Calculated results with some random noise added

zinc-blende SiGe in #216, vacancy-P pair (VSi–PGe), alloy with ordered site occupancy by approximate HSE06 -> trap level Et − Ev (−/2−) 1.15 eV
4H-SiC in #186, F-B pair (F(i)–B(C)) by approximate HSE06 (remark: B_C–F_i(+4) may not be converged) -> trap level Et − Ev (4+/2+) 0.4 eV
wurtzite ZnO in P63mc, Al on Zn's site next to Sn on Zn's site by approximate HSE06 -> trap level Et − Ev (3+/+) 1.4 eV
α-Al2O3 in R-3c, C on O's site next to Zn on Al's site by approximate HSE06 -> trap level Et − Ev (2+/+) 3.03 eV